Estimated by a model fitted to DFT

compound  theory  remark  interfacial work of separation [J m-2]
SrTiN2 (001) grown on CuInS2 (101)  surrogate r²SCAN+rVV10  -  0.68
SnO2 (110) with a Ca (111) overlayer  surrogate r²SCAN+rVV10  this method failed a lab check: a work of adhesion's change between two substrates  3.24
BaAg2 (011) grown on WTe2 (001)  surrogate r²SCAN+rVV10  -  0.81
Pd (111) grown on MgWO4 (010)  surrogate r²SCAN+rVV10  this method failed a lab check: work of separation  0.83